Estimates for ideal, clean interfaces

HfSi$_{2}$(010) on top of GaS(0001) by ML-predicted r²SCAN+rVV10 (remark: this method failed a lab check: work of separation) → work per unit area to separate the interface into two free surfaces 0.91 J/m^2
PrMg$_{2}$(100) on top of TaC(100) by ML-predicted r²SCAN+rVV10 → work per unit area to separate the interface into two free surfaces 2.31 J/m^2
HoTl(100) on top of ZnIn$_{2}$Se$_{4}$(001) by ML-predicted r²SCAN+rVV10 (remark: this method failed a lab check: work of separation) → work per unit area to separate the interface into two free surfaces 2.57 J/m^2
Fm-3m SnTe(110) on R-3m RbTbS2(10-14) by ML-predicted r²SCAN+rVV10 → work per unit area to separate the interface into two free surfaces 0.4 J/m^2